# Properties predicted by machine learning for known or invented materials

IrSi$_{13}$ (C2/m, no. 12) by ML-r2SCAN meta-GGA => estimated band gap 0.00 eV
Ca$_2$InAg (Imm2, no. 44) by ML-r2SCAN meta-GGA => estimated band gap 0.00 eV
Y$_2$ZnOs$_2$Cd (Pm, no. 6) by ML-r2SCAN meta-GGA => estimated band gap 0.00 eV
Fe$_2$CoBi$_2$AuO$_{10}$ (Imma, no. 74) by ML-r2SCAN+U => estimated band gap 0.06 eV